Surrogate-model predictions

formula & theory & work of separation [J/m²] \\
\hline
TiW (100) [bcc (100)] covered by HfMo2 (111) & ML-predicted r2SCAN+rVV10 & 4.9 \\